* Eu2I3F (space group No. 156): ML-r2SCAN+rVV10 shifted to the HSE06 gap predicted onset above band gap 0.12 eV